# Approximate values from a learned model (not calculations)

ML-r2SCAN run on PdRh3Al4 in P4/mmm finished: minimum plasma energy ħω_p = 4.51 eV
ML-r2SCAN run on TiAsSe in P2₁/c finished: minimum plasma energy ħω_p = 0.90 eV
ML-r2SCAN run on CaPt₅Si₂ in I4/mmm finished: minimum plasma energy ħω_p = 3.61 eV
ML-r2SCAN run on Sc₂MgIr₃Ge₄ in P-4m2 finished: minimum plasma energy ħω_p = 2.91 eV
ML-r2SCAN run on Fe3Si4 in R-3m finished: minimum plasma energy ħω_p = 2.29 eV
ML-r2SCAN run on V₃NSb in P6₃/mmc finished: minimum plasma energy ħω_p = 1.97 eV
ML-r2SCAN run on Ba₃Zn₂Ni₂Ag₂Ge₂ in P-3m1 finished: minimum plasma energy ħω_p = 1.42 eV
ML-r2SCAN+rVV10 run on Cu₄Ni₂Po₃S₉ in P-31m finished: minimum plasma energy ħω_p = 1.36 eV
ML-r2SCAN run on CaYAg₆ in P4/mmm finished: minimum plasma energy ħω_p = 5.04 eV
ML-r2SCAN run on ScTaMo₂ in P4/mmm finished: minimum plasma energy ħω_p = 4.97 eV
ML-r2SCAN run on La2Pt4ScGe3 in P-4m2 finished: minimum plasma energy ħω_p = 2.52 eV
ML-r2SCAN run on Fe2AsS3 in Cc finished: minimum plasma energy ħω_p = 0.46 eV
ML-r2SCAN run on Fe₂NiIr in I4/mmm finished: minimum plasma energy ħω_p = 3.98 eV
ML-r2SCAN run on BaRhPd in P2₁/m finished: minimum plasma energy ħω_p = 1.65 eV
ML-r2SCAN run on Mn₂Ga₇Co₁₀Mo in Pma2 finished: minimum plasma energy ħω_p = 1.42 eV
ML-r2SCAN run on AuV₂Ni₃ in P4/mmm finished: minimum plasma energy ħω_p = 2.88 eV
ML-r2SCAN run on Ba₃NiPd in P2₁/m finished: minimum plasma energy ħω_p = 1.43 eV
ML-r2SCAN run on Sc₄ZnZr₃ in R-3m finished: minimum plasma energy ħω_p = 2.31 eV
ML-r2SCAN run on BaCaLiAu₂ in I-4m2 finished: minimum plasma energy ħω_p = 3.38 eV
ML-r2SCAN run on LaAu₂Ge in P6₃/mmc finished: minimum plasma energy ħω_p = 3.25 eV
ML-r2SCAN run on Sr₂TaAu₃Ge₄ in P-4m2 finished: minimum plasma energy ħω_p = 1.03 eV
ML-r2SCAN run on BaCu₂Zn₅ in Immm finished: minimum plasma energy ħω_p = 4.57 eV
ML-r2SCAN+rVV10 run on La5CoSb2 in Pbam finished: minimum plasma energy ħω_p = 1.45 eV
ML-r2SCAN run on La2Hf3Nb3Rh10 in Cmmm finished: minimum plasma energy ħω_p = 2.32 eV
ML-r2SCAN run on AlRhPdAu in Pmmm finished: minimum plasma energy ħω_p = 4.53 eV
ML-r2SCAN run on AlPt₃Mg in P2₁/m finished: minimum plasma energy ħω_p = 3.68 eV
ML-r2SCAN run on Sr₂NiGa₃ in R-3m finished: minimum plasma energy ħω_p = 4.32 eV
ML-r2SCAN run on Zr₂PbCuIr₄ in Amm2 finished: minimum plasma energy ħω_p = 2.48 eV
ML-r2SCAN run on Hf₁₀Zr₃CN₁₃ in Cmcm finished: minimum plasma energy ħω_p = 4.92 eV
ML-r2SCAN run on SrAuAs in P3m1 finished: minimum plasma energy ħω_p = 0.82 eV
ML-r2SCAN run on Tm₂CoAl₈ in P4/mmm finished: minimum plasma energy ħω_p = 2.91 eV
ML-r2SCAN run on GaMg4N2S in P-6m2 finished: minimum plasma energy ħω_p = 0.27 eV